Machine-learning estimates, not calculations

We ran estimated r2SCAN+rVV10 on a Cr2AlC(0001)/Nd2O2Se(0001) stack (remark: this method failed a lab check: work of separation) and found that its work of separation is 2.07 J/m². When a GaP(110)/Mg2Ge(110) stack is calculated with estimated r2SCAN+rVV10, the work of separation is 1.1 J/m². We ran estimated r2SCAN+rVV10 on a SbI3(0001)/tetragonal HfO2(101) stack and found that its work of separation is 0.34 J/m². We ran estimated r2SCAN+rVV10 on Pm-3m PrMg(110) on Fm-3m Mg2Ge(110) (remark: this method failed a lab check: work of separation) and found that its work of separation is 1.58 J/m².